Task: estimate the ML-r2SCAN+rVV10 with HSE06 band edges result for the Te vacancy in Al2Te5 in Cc (at the defect's most favorable μ limit) (remark: further charges may be stable).
Answer: energy of defect formation with the Fermi level at the gap centre 1.14 eV

Q: What does ML-r2SCAN with HSE06 band edges give for a Se antisite on the Al site in Al2Se3 in R-3c (at the defect's most favorable μ limit) (remark: further charges may be stable)?
A: The energy of defect formation with the Fermi level at the gap centre is 1.77 eV.

Task: estimate the ML-r2SCAN+rVV10 with HSE06 band edges result for interstitial Zr in C2O5Zr in C2/c (at the defect's most favorable μ limit) (remark: further charges may be stable).
Answer: energy of defect formation with the Fermi level at the gap centre 3.71 eV

Q: What does ML-r2SCAN with HSE06 band edges give for F substituting for O in Ca2IrO10Si2Ti in P-1 (at the defect's most favorable μ limit) (remark: further charges may be stable)?
A: The energy of defect formation with the Fermi level at the gap centre is 0.59 eV.

Q: What does ML-r2SCAN with HSE06 band edges give for Si substituting for Al in ordered Ga0.75Al0.25P in I-42m (at the defect's most favorable μ limit) (remark: further charges may be stable)?
A: The energy of defect formation with the Fermi level at the gap centre is 0.11 eV.

Task: estimate the ML-r2SCAN with HSE06 band edges result for Si substituting for Ga in ordered In0.25Ga1.75O3 in P-1 (at the defect's most favorable μ limit) (remark: further charges may be stable).
Answer: energy of defect formation with the Fermi level at the gap centre -1.10 eV

Task: estimate the ML model of the study of a defect (r2SCAN+rVV10, against HSE06's band edges, with one trapped carrier's self-interaction removed) result for Li substituting for Mg in Cs2Mg3Te4 in Ibam (remark: further charges may be stable).
Answer: defect formation energy (DFE) with EF at the center of the band gap, under defect-favoring growth conditions -0.16 eV

Task: estimate the ML-r2SCAN with HSE06 band edges result for B substituting for C in C3Sc3Y in R3c (at the defect's most favorable μ limit) (remark: further charges may be stable).
Answer: energy of defect formation with the Fermi level at the gap centre 1.07 eV